Calculated results with some random noise added

According to approximate HSE06, an extra, interstitial F atom beside substitutional Si on the Ga sublattice in wurtzite GaN (remark: F_i can rearrange into a lower defect) has a binding energy of the 0 complex of 0.73 eV.

At the approximate r2SCAN level, In atom at an interstitial site carrying total charge +3 in hexagonal La2O3 (remark: The lowest form's or the saddle's largest moves, in the smaller cell and then in HSE06, add up to over 0.8 Å, so HSE06's value is less sure) shows a migration enthalpy (within the (0 0 1) plane) of 1.26 eV.

At the approximate r2SCAN level, Au(Ti) diffusing via V(Ti) in Ti [P63/mmc] (hcp) shows a migration energy (within the (0 0 1) plane) of 0.91 eV.

According to approximate HSE06, Si on Zr's site next to Y on Zr's site in monoclinic ZrO2 has a neutral complex dissociation energy of 1.08 eV.

According to approximate HSE06, a vacancy on the N site beside C in place of one B atom in c-BN (remark: C_B–v_N can rearrange into a lower defect; v_N can rearrange into a lower defect) has a complex binding energy for total charge +1 of 1.71 eV.

At the approximate HSE06 level, the 1NN complex of one Sn atom in place of a host Ge atom with one Li atom in an interstitial position in germanium shows a fixed-charge binding energy for Sn_Ge(0) + Li_i(+1) → Sn_Ge–Li_i(+1) of 0.01 eV.

At the approximate HSE06 level, a complex of silicon replacing a hafnium atom and strontium on the hafnium site in ferroelectric orthorhombic HfO2 (remark: some electrons of Si_Hf–Sr_Hf(-4) may be the host's own) shows a transition level above valence band (-2/-4) of 5.62 eV.

According to approximate r2SCAN, Ta on interstitial sites [+2] in GaSb (zinc-blende, unpaired electrons: 3) (remark: The search reached its limit of time before it had tried every likely hop, so a lower path is likelier than usual; The lowest form's or the saddle's largest moves, in the smaller cell and then in HSE06, add up to over 0.8 Å, so HSE06's value is less sure) has a hopping barrier for long-range diffusion (in all three dimensions) of 1 eV.

At the approximate HSE06 level, the nearest-neighbour pair of one H atom in an interstitial position and one N atom in place of a host O atom in rock-salt MgO (remark: N_O–H_i(+4) may not be converged) shows a ε(+4/+1) referenced to the valence band edge of -0.06 eV.

According to approximate HSE06, the first-neighbour pair formed by As at a site normally held by Ga and As substituting for Ga in zinc-blende GaAs [F-43m] (remark: the host may rearrange around As_Ga–As_Ga(0); at or just beyond a band edge in HSE06) has a transition level above valence band (0/-2) of 1.21 eV.

At the approximate HSE06 level, Na at a site normally held by Cd adjacent to the Ag_Cd substitutional defect in zinc-blende CdTe shows a position of the 0/-2 level above the VBM of 0.61 eV.

At the approximate HSE06 level, C on O's site next to Si on Al's site in α-Al2O3 shows a binding energy (positive if they attract) (C_O(-1) + Si_Al(+1) → C_O–Si_Al(0)) of 1.24 eV.

At the approximate HSE06 level, Si occupying one Y site as a nearest neighbour of Si substituting for Y in bixbyite Y2O3 (remark: the host may rearrange around Si_Y–Si_Y(0); the host may rearrange around Si_Y–Si_Y(-2)) shows a transition level for 0/-2 relative to the VBM of 4.97 eV.

At the approximate r2SCAN level, Nb hopping via vacancies in Ag [Fm-3m] (fcc, on Ag's site, paired with a vacancy of Ag) shows a migration energy (in all three dimensions) of 1.19 eV.

At the approximate r2SCAN level, S hopping via vacancies in WSe2 [P63/mmc] (bulk 2H, on Se's site, paired with a vacancy of Se, charge 0) shows a migration barrier (within the (0 0 1) plane) of 3.12 eV.

According to approximate HSE06, Mg on the Hf sublattice and substitutional Al on the Hf site side by side in Hf0.5Zr0.5O2 in hafnia's polar orthorhombic form, with Hf and Zr in alternate (001) planes (remark: the host may rearrange around Al_Hf–Mg_Hf(+1); a lower state of Al_Hf–Mg_Hf(+1) may be missing; the host may rearrange around Al_Hf–Mg_Hf(0)) has a ε(+1/0) referenced to the valence band edge of 1.46 eV.

According to approximate HSE06, Ga-site Sc with an adjacent Ga vacancy carrying total charge -3 in GaP (zinc-blende) has a diffusion barrier (in all three dimensions) of 1.86 eV.

At the approximate HSE06 level, a complex of O in place of one P atom and a missing P atom in zinc-blende InP (remark: the host may rearrange around O_P–v_P(+2); the host may rearrange around O_P–v_P(0)) shows a +2/0 thermodynamic level (from VBM) of 0.54 eV.

According to approximate r2SCAN, B in interstitial configuration in the +3 charge state in zinc-blende ZnSe has a migration barrier (in all three dimensions) of 1.42 eV.

At the approximate HSE06 level, substitutional Ga on the Al site with C occupying one N site as its nearest neighbour in wurtzite AlN shows a binding energy at E_F = the conduction band's bottom of 0.5 eV.

At the approximate HSE06 level, Ge occupying one Si site paired with the P_Si substitutional defect at nearest-neighbour distance in α-quartz SiO2 shows a complex binding energy with E_F at the valence band's top of -0.18 eV.

According to approximate HSE06, a V_In vacancy beside a Ga atom occupying a Zn site in InGaZnO4 [P2/m] (an ordered alloy) (remark: Ga_Zn–v_In(+2) can rearrange into a lower defect; the host may rearrange around Ga_Zn–v_In(+2); a lower state of Ga_Zn–v_In(+2) may be missing; Ga_Zn–v_In can rearrange into a lower defect; the host may rearrange around v_In(0)) has a binding energy of the pair in charge state +2 of 0.87 eV.

According to approximate HSE06, As on interstitial sites with charge +5 in SrTiO3 (tetragonal) has a diffusion barrier (in all three dimensions) of 1.69 eV.

At the approximate HSE06 level, the Sn_Ga-Zr_Ga complex in β-Ga2O3 [C2/m] (remark: at or just beyond a band edge in HSE06) shows a +2/0 charge-state transition energy above the VBM of 4.4 eV.